formula; space group; system; theory; result
CdGa2S4; Fd-3m; neutral S vacancy (V_S), S-rich; ML-r2SCAN+rVV10; ΔE_f 2.66 eV
1T-PdTe2; -; Te diffusion via vacancies, path: the easiest; ML-r2SCAN+rVV10 on a learned potential's paths; migration barrier 0.85 eV
Li8Mn3NiI12Br4; P1; -; ML-HSE06; estimated E_gap 2.38 eV
Ca3MgAlCO2N; R3m; (0001)-oriented surface; ML-r2SCAN; surface formation energy 1.37 J m-2